Estimates for ideal, clean interfaces

formula & theory & separation work [J/m^2] \\
\hline
sodalite-type Ca$_4$Al$_6$O$_{13}$(100)/rhombohedral GeTe(11$\bar{2}$0) & ML-r2SCAN+rVV10 & 0.52 \\